Li4TlLaAg6 in C2 by ML-r2SCAN -> estimated band gap 0.00 eV
cubic TiIr$_3$(110)/rhombohedral NaNO$_3$(10$\bar{1}$4) interface by ML-r2SCAN+rVV10 with HSE06 band edges (remark: this method failed a lab check) -> n-type SBH 1.31 eV
amorphous Zn$_{0.31}$Ga$_{0.29}$Sn$_{0.29}$Al$_{0.11}$O$_{1.49}$ by ML-r2SCAN+rVV10 (remark: a learned potential made the glass) -> E 117 GPa
cubic Ta$_3$Al$_2$C(110) on an orthorhombic NdBO$_3$(100) substrate, fit 2 by ML-r2SCAN+rVV10 (remark: this method failed a lab check) -> work of separation 1.71 J/m2
LaScO$_3$/BaSn$_{0.25}$Ti$_{0.75}$O$_3$ heterojunction, (001) orientation, at the in-plane lattice constant of K$_{0.5}$Ag$_{0.5}$SbO$_3$ by an ML model of a dielectric-dependent hybrid + SOC (remark: this method failed a lab check) -> VBO (LaScO$_3$ − BaSn$_{0.25}$Ti$_{0.75}$O$_3$) 0.10 eV
SrYFeSnO$_6$ in Pc, monoclinic, neutral O vacancy (V$_\text{O}$), oxygen-rich environment by ML-r2SCAN+U -> formation energy E$_f$ 4.58 eV
amorphous Zn$_{0.53}$Al$_{0.39}$Si$_{0.08}$O$_{1.275}$ by ML-r2SCAN+rVV10 (remark: a learned potential made the glass) -> E 105 GPa
In$_{0.5}$Al$_{0.0625}$Ga$_{0.4375}$As/InGaAs (In fraction 0.3125) heterojunction, (110) orientation, at the in-plane lattice constant of GaAs$_{0.7}$P$_{0.3}$ by ML-HSE06 + SOC (remark: this method failed a lab check) -> CBO (In$_{0.3125}$Ga$_{0.6875}$As − In$_{0.5}$Al$_{0.0625}$Ga$_{0.4375}$As) 0.05 eV